Task: estimate the ML-DFT-r2SCAN result for PtW on amorphous SiO2 (remark: a learned potential made the glass).
Answer: unrelaxed work of separation 0.7 J/m²

Q: What does ML-DFT-r2SCAN give for amorphous HfO2 with a CoSi overlayer (remark: a learned potential made the glass)?
A: The unrelaxed work of separation is 1.5 J/m².

Task: estimate the ML-DFT-r2SCAN result for amorphous HfO2 with a Mo3Sb overlayer (remark: a learned potential made the glass).
Answer: unrelaxed work of separation 0.8 J/m²

Q: What does ML-DFT-r2SCAN give for amorphous Al2O3 with a GaTi overlayer, interfacial oxygen 7 nm⁻² (remark: a learned potential made the glass)?
A: The unrelaxed work of separation is 2.6 J/m².